Surrogate-model predictions for known or invented materials:

Formula  Space group  System  Method  Remark  Result
Ca$_{2}$SiSe$_{5}$  Cm, no. 8  -  ML-r2SCAN+rVV10 and r2SCAN  -  polaron binding energy for holes 51 meV
Ti$_{5}$Ga$_{3}$Si$_{2}$BiPb  P2/m, no. 10  -  ML-r2SCAN meta-GGA  -  ΔE$_{f}$ with SOC -0.4 eV/atom
loellingite FeAs$_{2}$  -  -  ML-DD-r2SCANH with spin-orbit coupling  -  DD-r²SCANH E$_{g}$(min. direct) − E$_{g}$(fundamental) 0.24 eV
Al4As2O9  Pbam  at 300 K  ML-r2SCAN meta-GGA  -  phononic thermal diffusivity 7 mm²/s
Zr2PtNi9  P4/mmm  -  ML-r2SCAN meta-GGA  -  light transmittance τ$_{v}$ of a 10 nm layer 15 %
SrTa  P6/mmm, no. 191  -  ML-r2SCAN meta-GGA  probably metallic, and in good metals electrons carry most of the heat  κ$_{L}$,min 0.33 W/mK
cubic BP (100)/orthorhombic RbO (011)  -  -  ML-r2SCAN+rVV10  -  smallest cross-interface atomic separation 3.4 Å
Pb$_{2}$TlCl$_{5}$  I4/mcm, no. 140  -  ML-r2SCAN+rVV10  -  in-plane (ab) electron effective mass 0.5 m_0
C8H12MnN2O4S  Pmc21  -  ML-r2SCAN shifted to the HSE06 gap  -  absorption threshold for vertical transitions at α = 1 μm⁻¹ 5.2 eV
rhombohedral Ni$_{3}$C (01$\bar{1}$2)/columbite CaNb$_{2}$O$_{6}$ (100) contact  -  -  ML-r2SCAN+rVV10 with HSE06 band edges  this method failed a lab check  Schottky barrier Φ$_{p}$ 3.7 eV
V$_{3}$ZrBa$_{4}$O$_{12}$  C2, no. 5  -  ML-r2SCAN+U  -  mean-field transition temperature T$_{MF}$ 92 K
BaAuSe2  P4mm  -  ML-r2SCAN meta-GGA  -  ε$_{2}$^inter(0.5 eV) 1.9
LuBaLiS$_{3}$  Cmcm, no. 63  at T = 300 K  ML-r2SCAN+rVV10  -  frequency at which the normalised accumulated lattice thermal conductivity reaches 90% 139 cm^-1
GaAs$_{2}$  Pnnm, no. 58  at T = 300 K  ML-r2SCAN meta-GGA  -  frequency at which the normalised accumulated lattice thermal conductivity reaches 50% 46 cm^-1
TcSi$_{23}$O$_{47}$F  P1, no. 1  -  ML-r2SCAN meta-GGA  -  r2SCAN band gap without spin-orbit coupling 1.8 eV
Co$_{2}$Sr$_{3}$O$_{4}$S$_{2}$  I4/mmm, no. 139  -  ML-r2SCAN+U  -  valence-band separation E$_{v1}$ − E$_{v2}$ within the VBM spin channel 0.01 eV